Surrogate-model predictions

With ML-estimated r²SCAN+rVV10, we obtain for tetragonal Ba2ZrO4(001) with a hexagonal TiSe(10-10) overlayer (remark: this method failed a lab check: work of separation) a work of separation of 0.3 J/m².

With ML-estimated r²SCAN+rVV10, we obtain for rhombohedral CsICl2(10-11) with a fcc Cu(111) overlayer (remark: this method failed a lab check: work of separation) a work of separation of 1.5 J/m².

Calculations on Rh(001) on ThO2(110) (fluorite structure) with ML-estimated r²SCAN+rVV10 (remark: this method failed a lab check: a work of adhesion's change between two substrates) yield a work of separation of 1.6 J/m².

Calculations on TiAl(101) on a ZrO2(−111) (baddeleyite type) substrate with ML-estimated r²SCAN+rVV10 (remark: this method failed a lab check: a work of adhesion's change between two substrates) yield a work of separation of 1.6 J/m².

Calculations on R-3m Bi2GeTe4(0001) on R-3m Bi2Te3(0001) with ML-estimated r²SCAN+rVV10 yield a work of separation of 0.3 J/m².

With ML-estimated r²SCAN+rVV10, we obtain for cubic LuRh2(111) with a hexagonal HfB2(10-11) overlayer a work of separation of 4.5 J/m².

With ML-estimated r²SCAN+rVV10, we obtain for rock-salt NaH(100) with a trigonal SrMg2Sb2(0001) overlayer a work of separation of 0.6 J/m².

Calculations on cubic GaSb(100) with a marcasite-type CuSe2(010) overlayer with ML-estimated r²SCAN+rVV10 (remark: this method failed a lab check: work of separation) yield a work of separation of 0.6 J/m².

Calculations on La(111) on a Co2Si-type Ni2Si(100) substrate with ML-estimated r²SCAN+rVV10 (remark: this method has passed no lab check, and failed one on pairs that react) yield a work of separation of 3.2 J/m².

Calculations on Pm-3m ScF3(110) on Pa-3 MgTe2(110) with ML-estimated r²SCAN+rVV10 yield a work of separation of 0.9 J/m².

With ML-estimated r²SCAN+rVV10, we obtain for Ba(110) on MgF2(101) (rutile structure) (remark: this method failed a lab check: a work of adhesion's change between two substrates) a work of separation of 0.6 J/m².

Calculations on hexagonal ZnO(10-10) with a hexagonal Mg(10-10) overlayer with ML-estimated r²SCAN+rVV10 (remark: this method failed a lab check: work of separation) yield a work of separation of 2 J/m².

With ML-estimated r²SCAN+rVV10, we obtain for P21/m TaSe3(10-1) on I41/amd LuPO4(100) (remark: this method failed a lab check: work of separation) a work of separation of 0.3 J/m².

With ML-estimated r²SCAN+rVV10, we obtain for R-3m MgAl2Se4(0001) on R-3c InF3(0001) a work of separation of 0.2 J/m².

With ML-estimated r²SCAN+rVV10, we obtain for Pm-3m SmRh(100) on F-43m GaSb(110) (remark: this method failed a lab check: work of separation) a work of separation of 2.6 J/m².

Calculations on P63/mcm Zr5Al3C(10-10) on Fd-3m LaRu2(100) with ML-estimated r²SCAN+rVV10 yield a work of separation of 3.5 J/m².

Calculations on Mg(0001) on a ZrO2(110) (polar orthorhombic hafnia type) substrate with ML-estimated r²SCAN+rVV10 (remark: this method failed a lab check: a work of adhesion's change between two substrates) yield a work of separation of 1.1 J/m².

With ML-estimated r²SCAN+rVV10, we obtain for CsCl-type PrCd(110) with a L21 Co2MnAl(100) overlayer a work of separation of 2.8 J/m².

Calculations on monoclinic LaNbO4(010) with a zircon-type HfSiO4(110) overlayer with ML-estimated r²SCAN+rVV10 yield a work of separation of 1.1 J/m².

With ML-estimated r²SCAN+rVV10, we obtain for CuAu(101) on a MoSi-terminated A15-type Mo3Si(001) substrate (remark: this method has passed no lab check, and failed one on pairs that react) a work of separation of 3.2 J/m².

With ML-estimated r²SCAN+rVV10, we obtain for trigonal SrMg2Bi2(0001) with a tetragonal Ba2SnO4(001) overlayer a work of separation of 1 J/m².

With ML-estimated r²SCAN+rVV10, we obtain for tetragonal MnO2(100) with a hexagonal LaGa2(10-12) overlayer (remark: this method failed a lab check: work of separation) a work of separation of 2.8 J/m².

Calculations on Cmcm SnSe(111) on R-3m RbHoO2(0001) with ML-estimated r²SCAN+rVV10 yield a work of separation of 0.3 J/m².

With ML-estimated r²SCAN+rVV10, we obtain for tetragonal CuMnAs(001) with a cubic FeRh(100) overlayer a work of separation of 3.6 J/m².